Surrogate-model predictions

Task: estimate the surrogate r2SCAN+rVV10 result for the hexagonal ScB2(10-11)/full-Heusler Co2FeAl(110) interface.
Answer: work of separation (WoS) 3.77 J/m2

Task: estimate the surrogate r2SCAN+rVV10 result for the cubic CdF2(111)/monoclinic Ag2SiS3(10-1) interface.
Answer: work of separation (WoS) 0.55 J/m2